1. amorphous Si₂₂.₁Y₇.₁Al₆.₄O₆₄.₄: ML-r2SCAN (remark: a learned potential made the glass) static dielectric constant 6.89
2. amorphous germanium-silicon-selenium (27 at.% Ge, 30 at.% Si and 43 at.% Se): ML-r2SCAN (remark: a learned potential made the glass) static dielectric constant 12.2
3. amorphous Al₂₁.₇Hf₉.₈Y₉.₄O₄₄.₉N₁₄.₂: ML-r2SCAN (remark: a learned potential made the glass) static dielectric constant 14.6
4. amorphous Al₁₀.₉Hf₁₁.₂Zr₉.₈Ti₃.₂O₆₄.₉: ML-r2SCAN (remark: a learned potential made the glass) static dielectric constant 17.8
5. amorphous Hf44Zr31Si25 oxide: ML-r2SCAN (remark: a learned potential made the glass) static dielectric constant 15.3
6. amorphous IGTO (In:Ga:Sn = 60:32:8): ML-r2SCAN (remark: a learned potential made the glass) static dielectric constant 14.8
7. amorphous Zn65Sn21W14 oxide: ML-r2SCAN (remark: a learned potential made the glass) static dielectric constant 14.8
8. amorphous Si₂₂Ti₁₁.₃O₆₆.₇: ML-r2SCAN (remark: a learned potential made the glass) static dielectric constant 6.64
9. amorphous Ca₂₆.₂Si₁₄B₃.₅O₅₀.₁N₆.₂: ML-r2SCAN (remark: a learned potential made the glass) static dielectric constant 10.7
10. amorphous S23Te77: ML-r2SCAN (remark: a learned potential made the glass) static dielectric constant 33.2
11. amorphous Si75Mg25 oxynitride with 72% N: ML-r2SCAN (remark: a learned potential made the glass) static dielectric constant 8.9
12. amorphous Ti77Ge23 oxide: ML-r2SCAN (remark: a learned potential made the glass) static dielectric constant 21.3
13. amorphous ITZO (In:Sn:Zn = 80:17:3): ML-r2SCAN (remark: a learned potential made the glass) static dielectric constant 16.0
14. amorphous Zr₂₄.₂Ti₁₄.₂O₃₀.₈N₃₀.₈: ML-r2SCAN (remark: a learned potential made the glass) static dielectric constant 31.7
15. amorphous Ge₂₃.₅Lu₁₃.₂B₄.₅O₂₉.₄N₂₉.₄: ML-r2SCAN (remark: a learned potential made the glass) static dielectric constant 12.8
16. amorphous Si₂₁.₃W₁₂O₄₂.₇N₂₄: ML-r2SCAN (remark: a learned potential made the glass) static dielectric constant 8.4
17. amorphous Hf58Ni42 oxide: ML-r2SCAN (remark: a learned potential made the glass) static dielectric constant 17.8
18. amorphous arsenic-selenium-sulfur (4 at.% As, 77 at.% Se and 19 at.% S): ML-r2SCAN (remark: a learned potential made the glass) static dielectric constant 7.42
19. amorphous H58La26Fe16 at 2.175 g/cm³: ML-r2SCAN (remark: a learned potential made the glass) static dielectric constant 16.4
20. amorphous Zr₂₁.₁Hf₁₃.₅O₅₇.₅N₇.₈: ML-r2SCAN (remark: a learned potential made the glass) static dielectric constant 23.7
21. amorphous Si₂₁.₉Nb₇.₉P₁.₉O₆₈.₃: ML-r2SCAN (remark: a learned potential made the glass) static dielectric constant 5.95
22. amorphous Nb59Co41 oxide: ML-r2SCAN (remark: a learned potential made the glass) static dielectric constant 20.2
23. amorphous aluminum-arsenic-selenium (8 at.% Al, 38 at.% As and 54 at.% Se): ML-r2SCAN (remark: a learned potential made the glass) static dielectric constant 11.5
24. amorphous Mn65Ta35 oxynitride with 15% N: ML-r2SCAN (remark: a learned potential made the glass) static dielectric constant 15.8
25. amorphous In₂₇.₁B₈.₂Hf₃.₉O₆₀.₈: ML-r2SCAN (remark: a learned potential made the glass) static dielectric constant 14.7
26. amorphous HZO (Hf:Zr = 80:20): ML-r2SCAN (remark: a learned potential made the glass) static dielectric constant 20.3
27. amorphous Zn₂₁.₅Ga₁₃W₆.₁O₅₉.₃: ML-r2SCAN (remark: a learned potential made the glass) static dielectric constant 12.6
28. amorphous Sn49Si34Ir17 oxide: ML-r2SCAN (remark: a learned potential made the glass) static dielectric constant 10.0
29. amorphous B₃₂.₃Ba₁₁.₂Y₃.₃O₃₀.₃N₂₂.₉: ML-r2SCAN (remark: a learned potential made the glass) static dielectric constant 9.3
30. amorphous Ba oxide: ML-r2SCAN (remark: a learned potential made the glass) static dielectric constant 17.9
31. amorphous Er53P47 oxide: ML-r2SCAN (remark: a learned potential made the glass) static dielectric constant 9.6
32. amorphous As12Al9S79: ML-r2SCAN (remark: a learned potential made the glass) static dielectric constant 6.46